Surrogate-model predictions

P4/mbm Hf3Si2(111) on Pm-3m MgPd(100) | estimated r2SCAN+rVV10 | work of separation per unit area 3.7 J m-2
Mg(0001)/Zn(0001) stack | estimated r2SCAN+rVV10 | work of separation per unit area 1.2 J m-2
W(110) on Ti-terminated Ti₂SC(0001) (211 MAX structure) | estimated r2SCAN+rVV10 (remark: this method has passed no lab check, and failed one on pairs that react) | interface separation energy 5 J m-2
P63/mmc Os(10-10) on P-4m2 InGaAs2(001) [zincblende (100)] | estimated r2SCAN+rVV10 (remark: this method failed a lab check: work of separation) | work of separation per unit area 2.8 J m-2
CaTiO₃(001)/rhombohedral LaAlO₃(11-20) stack | estimated r2SCAN+rVV10 | work of separation per unit area 3.4 J m-2
BaS(100)/PrOCl(001) stack | estimated r2SCAN+rVV10 | work of separation per unit area 0.3 J m-2
Fddd TiSi2(001) on P63/mmc NiSb(10-11) | estimated r2SCAN+rVV10 | work of separation per unit area 3.2 J m-2
C2/m Ga2O3(100) on R-3m CuRhO2(01-12) | estimated r2SCAN+rVV10 | work of separation per unit area 2.2 J m-2